| Formula | Functional | VBO (film − the substrate) [eV] |
|---|---|---|
| MgS(100)/MgCO3(10-14) heterojunction | ML-r²SCAN+rVV10 with HSE06 band edges | 2.8 |